Machine-learning estimates, not calculations

Task: estimate the ML-estimated hybrid DFT (HSE06) result for a fluorine-on-nitrogen substitution neighboring a magnesium-on-silicon substitution in orthorhombic Si2N2O [Cmc21, No. 36].
Answer: pairing energy for neutral pair from neutral constituents (positive means attraction) 6.65 eV

Q: What does ML-hybrid DFT (HSE06) give for a germanium-on-silicon substitution neighboring a strontium-on-silicon substitution in β-Si3N4?
A: The pairing energy for Ge_Si^{0} + Sr_Si^{+} -> (Ge_Si–Sr_Si)^{+} (positive means attraction) is 0.2 eV.